Properties predicted by machine learning for materials that may not exist (not simulated directly)

## Cd3(AsO4)2 (P21/c)
ML-r2SCAN results
bulk modulus B_0: 73 GPa

## HRhO2 (P21/c)
ML-r²SCAN+rVV10 results
bulk modulus B_0: 165 GPa